# Approximate values from a learned model for real and hypothetical materials

orthorhombic GePt₂ (Pmmn, #59) by ML-DFT-r2SCAN -> mean linear thermal expansion at 300 K 11 ppm/K